Machine-learning estimates, not calculations

{"compound": "ZrH2 (101) (I4/mmm) grown on Cu2CdGeSe4 (001) (I-42m)", "method": "ML-estimated r²SCAN+rVV10", "remark": "this method failed a lab check: work of separation", "separation work [J m-2]": 1}
{"compound": "Ag (111) (Fm-3m) grown on Ge (110) (Fd-3m)", "method": "ML-estimated r²SCAN+rVV10", "remark": "this method failed a lab check: work of separation", "separation work [J m-2]": 1.7}
{"compound": "BaAg5 (11-21) (P6/mmm) grown on Cu2ZnGeS4 (001) (I-42m)", "method": "ML-estimated r²SCAN+rVV10", "remark": "this method failed a lab check: work of separation", "separation work [J m-2]": 1.1}
{"compound": "VTc (111) (Pm-3m) grown on InP (111)A (F-43m)", "method": "ML-estimated r²SCAN+rVV10", "remark": "this method failed a lab check: work of separation", "separation work [J m-2]": 3.4}
{"compound": "Cmcm BaPd(111) on I4/mmm WSi2(001)", "method": "ML-estimated r²SCAN+rVV10", "separation work [J m-2]": 2.3}
{"compound": "Bi (01-12) (R-3m) grown on Bi2Al4O9 (010) (Pbam)", "method": "ML-estimated r²SCAN+rVV10", "remark": "this method failed a lab check: work of separation", "separation work [J m-2]": 0.2}
{"compound": "LaMg3 (110) (Fm-3m) grown on Co (0001) (P63/mmc)", "method": "ML-estimated r²SCAN+rVV10", "separation work [J m-2]": 3}
{"compound": "NiAs (10-11) (P63/mmc) grown on TaSe3 (10-1) (P21/m)", "method": "ML-estimated r²SCAN+rVV10", "separation work [J m-2]": 0.7}
{"compound": "WSi2 (110) (I4/mmm) grown on Ti2AlN (0001) (P63/mmc)", "method": "ML-estimated r²SCAN+rVV10", "separation work [J m-2]": 5.2}
{"compound": "B-terminated MoB2 (0001) (rhombohedral MoB2 structure) with a Sr (111) overlayer", "method": "ML-estimated r²SCAN+rVV10", "remark": "this method has passed no lab check, and failed one on pairs that react", "ideal work of separation (W_sep) [J m-2]": 2.9}
{"compound": "Cs2TeBr6 (111) (Fm-3m) grown on HfSe2 (0001) (P-3m1)", "method": "ML-estimated r²SCAN+rVV10", "separation work [J m-2]": 0.2}
{"compound": "NiGe (101) (Pnma) grown on RbLuSe2 (10-14) (R-3m)", "method": "ML-estimated r²SCAN+rVV10", "remark": "this method failed a lab check: work of separation", "separation work [J m-2]": 0.9}